Estimates for ideal, clean interfaces

With ML-r2SCAN+rVV10, we obtain for the molybdenum(100) (Im$\bar{3}$m)/SrTl(100) (Pm$\bar{3}$m) interface a work of separation of 2.53 J/m².
With ML-r2SCAN+rVV10, we obtain for Fm-3m Co2MnSi(211) on Fddd TiGe2(111) a work of separation of 3.13 J/m².